Q: What does an ML model of the study of adsorption in HSE06 (starting from r2SCAN+rVV10's structures) give for the (001) surface of LiCuSnTe2 in Pnma?
A: The adsorption energy of CO by HSE06 is -0.30 eV.

Task: estimate the ML model of the study of adsorption in HSE06+D4 (starting from r2SCAN's structures) result for the orthorhombic Fe2NiPt3 (010) surface in Cmmm.
Answer: adsorption energy of CO by HSE06+D4 -1.69 eV

Q: What does ML-RPBE give for the trigonal Ho4Ga4Sn5Bi12 (10-13) surface in P-3m1?
A: The adsorption energy of O by RPBE is -0.79 eV.

Task: estimate the ML-DFT-r2SCAN result for the (111) surface of Er2Pt6Be in Fm-3m.
Answer: adsorption energy of H by r2SCAN -0.73 eV